A fitted model's guesses for known or invented materials (not simulated directly).

compound  theory  remark  work of separation per unit area [J m⁻²]
pyrochlore Gd₂Ti₂O₇ (100) covered by trigonal Ge₂Sb₂Te₅ (0001)  ML-r2SCAN+rVV10  this method failed a lab check  0.29
cubic HfO₂ (111) covered by tetragonal CuAlSe₂ (110)  ML-r2SCAN+rVV10  this method failed a lab check  0.96